Estimates for ideal, clean interfaces

1. Na(110) (Im-3m) grown on ZrO2(110) (Pca21): ML-estimated r2SCAN+rVV10 (remark: this method failed a lab check: work of separation) interface separation energy 0.9 J/m²
2. MoN(10-10) (P63mc) grown on MgGeAs2(100) (I-42d): ML-estimated r2SCAN+rVV10 (remark: this method failed a lab check: work of separation) interface separation energy 2.03 J/m²
3. CuS2(110) (Pa-3) grown on Pt3Si(10-1) (C2/m): ML-estimated r2SCAN+rVV10 interface separation energy 1.67 J/m²
4. MoP2(010) (Cmc21) grown on Cu3PSe4(110) (Pmn21): ML-estimated r2SCAN+rVV10 (remark: this method failed a lab check: work of separation) interface separation energy 0.56 J/m²
5. Fe(111) (Im-3m) grown on YCuS2(001) (Pnma): ML-estimated r2SCAN+rVV10 (remark: this method failed a lab check: work of separation) interface separation energy 1.56 J/m²
6. InBi(102) (P4/nmm) grown on NdPt2(111) (Fd-3m): ML-estimated r2SCAN+rVV10 interface separation energy 2.09 J/m²
7. LiGa(110) (Fd-3m) grown on HoNiSb(110) (F-43m): ML-estimated r2SCAN+rVV10 (remark: this method failed a lab check: work of separation) interface separation energy 1.95 J/m²
8. Pt2Ge(10-10) (P-62m) grown on BaZnOS(110) (Cmcm): ML-estimated r2SCAN+rVV10 (remark: this method failed a lab check: work of separation) interface separation energy 1.37 J/m²
9. Sb(0001) on Ta2Si(112) (CuAl2 structure): ML-estimated r2SCAN+rVV10 (remark: this method has passed no lab check, and failed one on pairs that react) work of interfacial separation per unit area 1.58 J/m²
10. NiSi2(110) (Fm-3m) grown on Y3Ge5(011) (Fdd2): ML-estimated r2SCAN+rVV10 interface separation energy 1.64 J/m²
11. Nb(110) bonded to C(0001) (graphite type): ML-estimated r2SCAN+rVV10 (remark: this method failed its lab check) work of interfacial separation per unit area 1 J/m²
12. NbB2(0001) (P6/mmm) grown on ZrO2(111) (Fm-3m): ML-estimated r2SCAN+rVV10 (remark: this method failed a lab check: work of separation) interface separation energy 2.27 J/m²